Learned estimates of DFT results for materials that may not exist:

TaRh₃–N-terminated diamond (001) interface
functional: ML-r2SCAN with HSE06 band edges
remark: this method failed a lab check
n-type Schottky barrier height: 3.25 eV

TiCu–3C-SiC (001) interface
functional: ML-r2SCAN with HSE06 band edges
remark: this method failed a lab check
n-type Schottky barrier height: 0.18 eV

VRh–InGaP₂ (110) interface
functional: ML-r2SCAN with HSE06 band edges
remark: this method failed a lab check
n-type Schottky barrier height: 0.81 eV

TiRe–F-terminated diamond (110) interface
functional: ML-r2SCAN with HSE06 band edges
remark: this method failed a lab check
n-type Schottky barrier height: 1.39 eV